Machine-learning estimates, not calculations

Compound & Symmetry & System & Theory & Result \\
\hline
tetragonal SrTiO3 & I4/mcm & V_Ti–Si_Sr & surrogate HSE06 hybrid DFT & binding energy Eb (Si_Sr[0] + V_Ti[−4] → (Si_Sr-V_Ti)[−4], isolated defects minus complex) 0.37 eV \\
wurtzite GaN & - & Ta_Ga–Sn_Ga & ML-predicted HSE06 hybrid DFT & binding energy Eb (Fermi level in the middle of the gap, isolated defects minus complex) -0.87 eV \\
rhombohedral LaAlO3 & - & N_i–K_La & ML-predicted HSE06 hybrid DFT & binding energy Eb (K_La[0] + N_i[+2] → (K_La-N_i)[+2], isolated defects minus complex) 1.64 eV \\
wurtzite AlN & - & Li_i–Hf_Al & ML-estimated HSE06 hybrid DFT & binding energy Eb (neutral defects, isolated defects minus complex) 1.49 eV \\
monoclinic ZrO2 & - & W_Zr–Sr_Zr & ML-HSE06 hybrid DFT & binding energy Eb (Sr_Zr[0] + W_Zr[+2] → (Sr_Zr-W_Zr)[+2], isolated defects minus complex) 0.33 eV \\
4H-SiC & - & V_Si–Si_C & estimated HSE06 hybrid DFT & binding energy Eb (neutral defects, isolated defects minus complex) 2.62 eV \\
cubic MgO & Fm-3m & S_O–Na_Mg & surrogate HSE06 hybrid DFT & binding energy Eb (Na_Mg[0] + S_O[+3] → (Na_Mg-S_O)[+3], isolated defects minus complex) 2.29 eV \\
C & Fd-3m & In on C's site next to Sb on C's site & surrogate HSE06 hybrid DFT & binding energy Eb (neutral defects, isolated defects minus complex) 3.33 eV \\
C-type Y2O3 & - & Be_i–Hf_Y & estimated HSE06 hybrid DFT & binding energy Eb (Fermi level in the middle of the gap, isolated defects minus complex) -0.33 eV \\
zincite (ZnO) & - & Mo_Zn–Cl_O & ML-predicted HSE06 hybrid DFT & binding energy Eb (Cl_O[+1] + Mo_Zn[+1] + e⁻ → (Cl_O-Mo_Zn)[+1], isolated defects minus complex) -0.37 eV \\
monoclinic InGaZnO4 & P2/m & Sc_Ga–Hf_Ga, chemically ordered alloy & ML-estimated HSE06 hybrid DFT & binding energy Eb (neutral defects, isolated defects minus complex) 0.15 eV \\
monoclinic ordered Hf0.5Zr0.5O2 & Pc & Na_Hf–Mg_Hf, chemically ordered alloy & ML-estimated HSE06 hybrid DFT & binding energy Eb (Mg_Hf[+1] + Na_Hf[0] → (Mg_Hf-Na_Hf)[+1], isolated defects minus complex) 1.39 eV \\
bixbyite In2O3 & Ia-3 & S on O's site next to interstitial F & estimated HSE06 hybrid DFT & binding energy Eb (S_O[0] + F_i[−1] → (S_O-F_i)[−1], isolated defects minus complex) 0.26 eV \\
β-Ga2O3 & C2/m & Zr_Ga–Zr_Ga & estimated HSE06 hybrid DFT & binding energy Eb (neutral defects, isolated defects minus complex) -0.31 eV \\
diamond cubic Si & Fd-3m & Ge on Si's site next to Ti on Si's site & surrogate HSE06 hybrid DFT & binding energy Eb (Ge_Si[0] + Ti_Si[0] → (Ge_Si-Ti_Si)[0], isolated defects minus complex) 0.08 eV \\
quartz (SiO2) & P3221 & Li_Si–C_Si & surrogate HSE06 hybrid DFT & binding energy Eb (C_Si[0] + Li_Si[−1] → (C_Si-Li_Si)[−1], isolated defects minus complex) 1.38 eV \\